Estimates, from a fitted model

compound | ML-estimated Debye temperature [K]
CoSbRu2: 340
ZrTa2: 180
NaTl2ZnI4Br: 110
Ca2YIrO6: 460
Sn4As4Ru: 260
V6Pt: 420
Rh0.0528Co2.5872GeTe2: 250
ErFe4Ga8: 370